Machine-learning estimates, not calculations

[ML-estimated r2SCAN+rVV10] ScAl3C3(0001)/Sr2NBr(0001): interface separation energy = 0.74 J m-2
[ML-estimated r2SCAN+rVV10] Pm-3m ThTe(110) on R-3m B6As(10-11) (remark: this method failed a lab check: work of separation): interface separation energy = 2.69 J m-2
[ML-estimated r2SCAN+rVV10] Fm-3m CsF(100) on I4/mmm BaO2(110): interface separation energy = 0.59 J m-2
[ML-estimated r2SCAN+rVV10] Co2MnSn(110)/FeSi(110) (remark: this method failed a lab check: work of separation): interface separation energy = 3.94 J m-2
[ML-estimated r2SCAN+rVV10] Sr2NI(10-14)/Bi2MgO6(101): interface separation energy = 2.15 J m-2
[ML-estimated r2SCAN+rVV10] LaBO3(101)/Ba2BiSbO6(11-20): interface separation energy = 0.84 J m-2
[ML-estimated r2SCAN+rVV10] AlO2H(100)/InP(100): interface separation energy = 0.53 J m-2
[ML-estimated r2SCAN+rVV10] NbAs2(20-1)/YGe(001): interface separation energy = 2.05 J m-2
[ML-estimated r2SCAN+rVV10] PdSi(011)/HfW2(100): interface separation energy = 4.61 J m-2
[ML-estimated r2SCAN+rVV10] Fe(110)/ZrSiO4(110) (remark: this method failed a lab check: work of separation): interface separation energy = 1.21 J m-2
[ML-estimated r2SCAN+rVV10] Cr3C(010)/Cu2ZnGeSe4(101) (remark: this method failed a lab check: work of separation): interface separation energy = 3.6 J m-2
[ML-estimated r2SCAN+rVV10] Fd-3m PrPt2(100) on Cmc21 Bi2SiO5(110) (remark: this method failed a lab check: work of separation): interface separation energy = 2.67 J m-2
[ML-estimated r2SCAN+rVV10] P6/mmm AlB2(10-11) on P63/mmc AlTi4N3(0001): interface separation energy = 4.76 J m-2
[ML-estimated r2SCAN+rVV10] CoGe(001)/YMg(100): interface separation energy = 3.74 J m-2
[ML-estimated r2SCAN+rVV10] NdS(100)/Co2MnGa(110): interface separation energy = 1.88 J m-2
[ML-estimated r2SCAN+rVV10] Hf2Si(211)/Co2FeAl(111): interface separation energy = 4.54 J m-2
[ML-estimated r2SCAN+rVV10] P63/mmc AgCoO2(0001) on P42/mnm MnF2(101): interface separation energy = 0.77 J m-2
[ML-estimated r2SCAN+rVV10] Pm-3m NbRh3(100) on I4/mmm Y2BiO2(101): interface separation energy = 2.21 J m-2
[ML-estimated r2SCAN+rVV10] CuGaSe2(110)/Sr2B2O5(100): interface separation energy = 0.56 J m-2
[ML-estimated r2SCAN+rVV10] CaGa2As2(10-14)/CaCd2Sb2(0001): interface separation energy = 0.89 J m-2
[ML-estimated r2SCAN+rVV10] Li3As(10-10)/GdScO3(001): interface separation energy = 0.88 J m-2
[ML-estimated r2SCAN+rVV10] NbO(110)/Pd(100): interface separation energy = 2.92 J m-2
[ML-estimated r2SCAN+rVV10] Cr3C(011)/CaCO3(10-14) (remark: this method failed a lab check: work of separation): interface separation energy = 1.57 J m-2
[ML-estimated r2SCAN+rVV10] ZrSiO4(100)/CsBr(110): interface separation energy = 0.68 J m-2
[ML-estimated r2SCAN+rVV10] Hf2Te(001)/TiC(100): interface separation energy = 1.39 J m-2
[ML-estimated r2SCAN+rVV10] YPd3(110)/Ag2SO4(011) (remark: this method failed a lab check: work of separation): interface separation energy = 2.63 J m-2
[ML-estimated r2SCAN+rVV10] PdCu3(110)/Ta6S(100): interface separation energy = 3.67 J m-2
[ML-estimated r2SCAN+rVV10] P-62m Pd2Ge(11-21) on I4/mmm Y2BiO2(101): interface separation energy = 1.4 J m-2
[ML-estimated r2SCAN+rVV10] Pm-3m Ba3SnO(110) on P63mc AlN(11-20) (remark: this method failed a lab check: work of separation): interface separation energy = 0.85 J m-2
[ML-estimated r2SCAN+rVV10] Nb5Si3(100)/AgYTe2(001) (remark: this method failed a lab check: work of separation): interface separation energy = 1.59 J m-2
[ML-estimated r2SCAN+rVV10] β-Co(111)/CrB(111): interface separation energy = 4.47 J m-2
[ML-estimated r2SCAN+rVV10] CuPd(110)/Bi2O3(010) interface (remark: this method failed a lab check: a work of adhesion's change between two substrates): work of interfacial separation per unit area = 0.91 J m-2